Estimates, from a fitted model

# ML-estimated modulus of elasticity [gigapascals]; ML-estimated bulk modulus B [GPa]
CrNNi: 277 210
cubic Co2FeGa0.6Al0.4 (#225): 226 200
FeAlCl2: 37.4 25
Bi2Pt3: 100 130
Ca2CoSiNiGe: 106 71
S7H6As4Zn: 22.2 15
Gd0.75Y5.25AlGeO4: 158 110
Fe2.98Sn0.9Pb0.1: 135 110
V5B6: 533 270
Cs2NaGaCO5: 48.9 43
Zr0.34V0.66N: 351 250
HfTi13Ge3WC12: 326 200
Ti0.8W0.2C: 502 270
NbHo: 80 80
hexagonal Ta0.3201Nb0.0099Fe0.45Al0.22 (#194): 277 210
Mn6Pt16Si7: 177 200